# Properties predicted by machine learning for possibly hypothetical materials (not calculations)

* ZnO-ZrO$_{2}$-SiO$_{2}$ glass (molar ratio 60:33:7): ML-r2SCAN+rVV10 (remark: a learned potential made the glass) mass density (ρ) 5.29 g cm⁻³
* S$_{82}$Fe$_{10}$As$_{8}$ glass: ML-r2SCAN+rVV10 (remark: a learned potential made the glass) mass density (ρ) 2.48 g cm⁻³